At the ML-DD-r²SCANH with spin-orbit coupling level, AgTbTe2 (P-421m) (remark: 4f levels left out) shows a predicted band gap of 1.44 eV.
According to ML-DFT-HSE06, InP3O9 (P21/c) has a predicted band gap of 6.68 eV.
According to ML-DFT-HSE06, Ta2CuO6 (Immm) has a predicted band gap of 3.31 eV.
According to ML-DFT-HSE06, SnSr6O8 (Fm-3m) has a predicted band gap of 3.97 eV.
According to ML-DFT-HSE06, MnSrGe (P4/nmm) has a predicted band gap of 0.30 eV.
According to ML-HSE06+D3, Ga2CuSe3Br (Cm) has a predicted band gap of 1.64 eV.
According to ML-DFT-HSE06, Ra3As2Se8 (P-3m1) has a predicted band gap of 1.18 eV.
According to ML-DFT-HSE06, AgYSe2 (C2/m) has a predicted band gap of 2.13 eV.
According to ML-DFT-HSE06, MnCd3Ag8Ge4O16 (Imm2) has a predicted band gap of 0.65 eV.
At the ML-DFT-HSE06 level, K3AsSe4 (Pnma) shows a predicted band gap of 2.28 eV.
At the ML-GW (G0W0@r²SCAN) level, Cu2Ta3Ca11N11 (Cmcm) shows a predicted band gap of 0.79 eV.
According to ML-DFT-HSE06, Bi30Cu6TiPr (C2/m) (remark: 4f levels left out) has a predicted band gap of 0.00 eV.
According to ML-DFT-HSE06, Ba2MgV2O8·2H2O (P-1) has a predicted band gap of 5.33 eV.
At the ML model of an optimally tuned hybrid with spin-orbit coupling level, SrSeHI (P63mc) shows a predicted band gap of 5.65 eV.
At the ML-DFT-HSE06 level, ordered Cs0.75Li0.25F (C2/m) shows a predicted band gap of 7.63 eV.
At the ML-DFT-HSE06 level, C15H14O5S (P-1) shows a predicted band gap of 3.82 eV.